# Estimates from a network trained on simulations for materials that may not exist (not calculations)

1. Ag4Al3Ge3O12Br (P-43n, No. 218), temperature: 300 K: ML-r2SCAN isotopically pure lattice thermal conductivity 1.3 W/(m K)